ML estimates for materials that may not exist (not simulated directly)

We ran ML-r2SCAN meta-GGA on KHf2Al7SiGe (space group Pmmm) and found that its interband ε2 (2 eV) is 27.6.

When monoclinic LaYAl3GaTe9 (space group Cm, no. 8) is calculated with ML-r2SCAN+rVV10, the cohesive energy with spin-orbit coupling is 3.72 eV/atom.